Learned estimates of DFT results for real and hypothetical materials

Task: estimate the ML-r2SCAN+rVV10 result for B₈H₁₆N₂O₆Cu (space group #14).
Answer: single-crystal elastic constant C44 11 GPa

Task: estimate the ML-r2SCAN result for Ca₈Mg₂Ag (space group #12).
Answer: Debye temperature TD 210 K

Task: estimate the ML-r2SCAN shifted to the HSE06 gap result for Ca2SiS4 (space group P1).
Answer: long-wavelength limit of the optical refractive index n∞ 2.2

Q: What does ML-r2SCAN give for Ca₂SbAl₃ (space group #166)?
A: The lowest unscreened intraband plasma energy over electric-field directions is 4.3 eV.

Q: What does ML-r2SCAN give for MgSc₃Al₇Cu₈ (space group #12)?
A: The single-crystal elastic constant C44 is 70 GPa.

Q: What does ML-r2SCAN+rVV10 give for La₈SnSe₃S₄ (space group #166)?
A: The elastic modulus is 101 GPa.

Q: What does ML-r2SCAN give for YNiRh2 (space group R-3m)?
A: The lowest volume plasmon energy Ep is 10 eV.

Task: estimate the ML-r2SCAN with HSE06 band edges result for ErGa2 on ZnO(000-1) (remark: this method failed a lab check; 4f levels left out).
Answer: Schottky barrier height for holes 2.6 eV

Task: estimate the ML-r2SCAN with spin–orbit coupling result for Na₂PdBr₆ (space group #148).
Answer: r2SCAN band gap with spin-orbit coupling 1.1 eV

Q: What does ML-r2SCAN+rVV10 shifted to the HSE06 gap give for La₂AgInSe₅ (space group #36)?
A: The optical anisotropy Δn (589 nm) is 0.13.

Task: estimate the ML-r2SCAN result for BaNi₆Sn₆ (space group #71).
Answer: unscreened Drude ħω_p 3.2 eV

Q: What does ML-r2SCAN give for Ba₄Al₂Pt₂Au (space group #166)?
A: The DOS(EF) is 0.6 per eV per atom.